At the ML-r2SCAN+rVV10 level, GeSeS (space group P21/c) shows a predicted smallest direct band-gap energy Eg,dir of 2.13 eV.
At the ML-r2SCAN+rVV10 level, orthorhombic KSrBr2F (space group Cmcm) shows a predicted minimum vertical band gap in the presence of SOC of 4.98 eV.
According to ML-r²SCAN, cubic ScHfCo2 (space group Fm-3m) has an interband ε2 at 1.5 eV of 10.2.
According to ML-r2SCAN+rVV10, Ga2Te5(101) [I4/m]/KO(111) [Cmce] has an interface dipole Δ of 2.23 eV.